{"formula": "Sc₂Ni₅B₄", "sg": "C2/m, #12", "case": "(110) face", "xc": "ML-r2SCAN meta-GGA", "WF [eV]": 3.99}
{"formula": "Mn6NiRh5", "sg": "Immm", "case": "(114) surface", "xc": "ML-r2SCAN meta-GGA", "WF [eV]": 4.38}
{"formula": "RhNb2Au", "sg": "Cmmm", "case": "(001) surface", "xc": "ML-r2SCAN meta-GGA", "WF [eV]": 4.61}
{"formula": "Ta8B11", "sg": "Cmcm", "case": "(221) surface", "xc": "ML-r2SCAN+rVV10", "WF [eV]": 4.52}
{"formula": "SrGa₂Pt", "sg": "P3m1, #156", "case": "(01-11) face", "xc": "ML-r2SCAN meta-GGA", "WF [eV]": 3.35}
{"formula": "Mg₄SiAg₄Sn", "sg": "I4/m, #87", "case": "(112) face", "xc": "ML-r2SCAN meta-GGA", "WF [eV]": 4.00}
{"formula": "PdFeIr₂", "sg": "P4/m, #83", "case": "(111) face", "xc": "ML-r2SCAN meta-GGA", "WF [eV]": 4.85}
{"formula": "AgRu₂Sb", "sg": "Fm-3m, #225", "case": "(331) face", "xc": "ML-DFT (PBEsol)", "WF [eV]": 4.55}
{"formula": "Lu₅Co₆Ni₅", "sg": "Imm2, #44", "case": "(011) face", "xc": "ML-DFT-LDA", "WF [eV]": 3.66}
{"formula": "ThRu₂Pt₆", "sg": "Immm, #71", "case": "(121) face", "xc": "ML-r2SCAN meta-GGA", "WF [eV]": 4.75}
{"formula": "YZr₂Fe₆", "sg": "Cmmm, #65", "case": "(001) face", "xc": "ML-r2SCAN meta-GGA", "WF [eV]": 3.36}
{"formula": "Ti₂BN", "sg": "Cmcm, #63", "case": "(111) face", "xc": "ML-r2SCAN meta-GGA", "WF [eV]": 3.59}